Machine-learning estimates, not calculations

SiC in F-43m, Sn atom at an interstitial site [0], 3C by estimated r2SCAN -> migration enthalpy 2.27 eV
monoclinic ZrO2, Si atom at an interstitial site in the -2 charge state by ML-estimated r2SCAN -> activation energy for migration 2.01 eV
HfO2 in Pca21, N migration by the interstitial mechanism, polar orthorhombic, charge -3 by ML-HSE06 -> diffusion barrier 1.31 eV